FeMo5Ge6 (C2/m)
functional: ML-r²SCAN
unscreened plasma energy of free electrons: 2.38 eV

SrZr3Nb4Bi12 (P4mm)
functional: ML-r²SCAN+rVV10
unscreened plasma energy of free electrons: 3.06 eV

WPd$_6$Ga (#123)
functional: ML-r²SCAN
unscreened plasma energy of free electrons: 3.12 eV

Al$_9$Ga$_{15}$Cu$_{10}$Sn$_6$ (#38)
functional: ML-r²SCAN
unscreened plasma energy of free electrons: 5.44 eV

Ca$_2$NiPd$_3$Sn$_4$ (#123)
functional: ML-r²SCAN
unscreened plasma energy of free electrons: 5.13 eV

ScHfIr$_6$ (#123)
functional: ML-r²SCAN
unscreened plasma energy of free electrons: 5.84 eV

Cu$_2$RuSi$_2$ (#12)
functional: ML-r²SCAN
unscreened plasma energy of free electrons: 3.51 eV

Pt2AlGa (Pmmn)
functional: ML-r²SCAN
unscreened plasma energy of free electrons: 6.14 eV

Ag5RuGa2 (P-4m2)
functional: ML-r²SCAN
unscreened plasma energy of free electrons: 4.75 eV

TiWN (#14)
functional: ML-r²SCAN
unscreened plasma energy of free electrons: 3.38 eV

CaZnIn (Amm2)
functional: ML-r²SCAN
unscreened plasma energy of free electrons: 4.20 eV

La2Si2O (Pmmn)
functional: ML-r²SCAN
unscreened plasma energy of free electrons: 2.41 eV

CaN$_2$IrC (#123)
functional: ML-r²SCAN
unscreened plasma energy of free electrons: 4.51 eV

BaSrY$_3$ (#63)
functional: ML-r²SCAN
unscreened plasma energy of free electrons: 1.76 eV

SrMgPdRu (#160)
functional: ML-r²SCAN
unscreened plasma energy of free electrons: 3.65 eV

CaRhGa (Pnma)
functional: ML-r²SCAN
unscreened plasma energy of free electrons: 4.11 eV